Machine-learning estimates for materials that may not exist (not first-principles results).

When parkerite-type Pd3Bi2Se2(101) is calculated with ML-DFT (r2SCAN), the E_ad of S using r²SCAN is -0.24 eV.

We ran ML-RPBE on KWO3(100) (space group #221) and found that its nitrogen adsorption energy calculated with the RPBE functional is 0.34 eV.

We ran ML-RPBE on Y8P4Se3(100) (space group #12) and found that its OOH adsorption energy (RPBE) is 1.77 eV.

When CoPb5(SiO3)6(122) (space group #2) is calculated with ML-DFT (r2SCAN), the E_ad of N using r²SCAN is 2.12 eV.

When lanthanum nitride(10-10) (space group #176) is calculated with an ML model of the study of adsorption in HSE06+D4 (starting from r2SCAN's structures), the E_ads(O) from HSE06+D4 is -0.30 eV.

When Fe4GeAs(0001) (space group #189) is calculated with ML-RPBE, the nitrogen adsorption energy calculated with the RPBE functional is -0.10 eV.

When Pa2Se3(101) (space group #62) is calculated with ML-RPBE, the nitrogen adsorption energy calculated with the RPBE functional is -1.93 eV.

When Sn3GeSb3Mo(0001) (space group #143) is calculated with an ML model of the study of adsorption in HSE06+D4 (starting from r2SCAN's structures), the adsorption energy E_ads of H2O calculated using HSE06 with the D4 dispersion correction is -0.38 eV.

We ran ML-DFT (r2SCAN) on Ta5VPt2(112) (space group #115) and found that its H2O adsorption energy (r2SCAN) is -1.16 eV.

We ran ML-DFT (r2SCAN) on NiRuZnGe(021) (space group #47) and found that its E_ad of S using r²SCAN is -1.68 eV.

When the (010) surface of CuIrTe4 (space group C2/m) is calculated with ML-RPBE, the OOH adsorption energy (RPBE) is 4.01 eV.

When S2Ni2Mg(021) (space group #65) is calculated with an ML model of the study of adsorption in HSE06+D4 (starting from r2SCAN+rVV10's structures), the E_ads(O) from HSE06+D4 is 1.19 eV.

When FeCoNi3(151) (space group #63) is calculated with ML-DFT (r2SCAN), the CH3 adsorption energy (r2SCAN) is 0.42 eV.

We ran ML-RPBE on Ti2Nb2N3(013) (space group #51) and found that its nitrogen adsorption energy calculated with the RPBE functional is -2.12 eV.

We ran ML-RPBE on YNiZnSi2(100) (space group #119) and found that its hydrogen adsorption energy calculated with the RPBE functional is -0.38 eV.

We ran ML-RPBE on Ag2AuSiSe4(11-20) (space group #156) and found that its OH adsorption energy (RPBE) is 0.20 eV.

We ran ML-DFT (r2SCAN) on ScPt6Zn(001) (space group #123) and found that its OH adsorption energy (r2SCAN) is 0.00 eV.

When the (100) surface of Sr8SbAs5 (space group I-4) is calculated with ML-RPBE, the nitrogen adsorption energy calculated with the RPBE functional is 0.92 eV.

When BiInO2(10-10) (space group #194) is calculated with ML-RPBE, the hydrogen adsorption energy calculated with the RPBE functional is -0.26 eV.

When HfVB2(013) (space group #38) is calculated with ML-RPBE, the nitrogen adsorption energy calculated with the RPBE functional is -2.15 eV.

When ThMg2Sr(001) (space group #99) is calculated with an ML model of the study of adsorption in HSE06+D4 (starting from r2SCAN's structures), the adsorption energy E_ads of CO calculated using HSE06 with the D4 dispersion correction is -2.12 eV.

When Hf2Rh2SbAs(100) (space group #6) is calculated with ML-RPBE, the nitrogen adsorption energy calculated with the RPBE functional is -0.33 eV.

When the (01-18) surface of Be4BP (space group R-3m) is calculated with an ML model of the study of adsorption in HSE06 (starting from r2SCAN's structures), the HSE06-calculated fluorine adsorption energy ΔE_F is -1.66 eV.

We ran ML-DFT (r2SCAN) on In5Ge3(0001) (space group #164) and found that its E_ad of H using r²SCAN is 0.33 eV.